These calculated values have been blurred a little, so none is exact

approximate HSE06 predicts that Al on Si's site next to interstitial Co in diamond cubic Si (Fd-3m) has a binding energy (positive if they attract) (Fermi level at mid-gap) of 0.57 eV.

approximate r2SCAN predicts that the +5 state of the interstitial Sb atom in ZrO2 (P21/c) (monoclinic) (remark: r2SCAN's barrier changed by -0.31 eV from the smaller supercell to the larger, so it may not be converged in the cell's size) has a long-range migration barrier (along [1 0 1]) of 2.8 eV.